Within ML-HSE, VCs2RaS4 (space group No. 23) is found to have an estimated Eg of 1.9 eV. Within ML-r2SCAN+rVV10, the ZrI2 homobilayer (remark: this method failed a lab check) is found to have a work of separation W_sep of 0.25 J m-2. Within ML-GW (G0W0 from r2SCAN), LaNaP2S6 (space group No. 55) is found to have an estimated Eg of 4.3 eV. Within ML-r²SCAN, Bi8Mg24N7 (space group No. 123) is found to have a B0 of 67 GPa. A neutral aluminum vacancy (VAl) in AlZnMn (space group No. 129) (Al-rich regime) was studied in ML-r²SCAN, where its ΔEf equals 1.4 eV. Fe3Ta/a-ZrO2, with 4.5 O/nm² at the interface was studied in ML-r²SCAN (remark: a learned potential made the glass), where its rigid work of separation equals 3.3 J m-2. Within ML-HSE06+SOC, CdS0.8125Se0.1875/In0.8125Al0.1875As on InP(001) (remark: this method failed a lab check) is found to have a conduction band offset Ec(second layer) − Ec(first layer) of 0.1 eV. Al and N on each other's sites in NAlO2 (space group P63/mmc) (charge: 0) was studied in ML-r²SCAN, where its swap energy ΔE_swap for two nearby atoms equals 8.7 eV.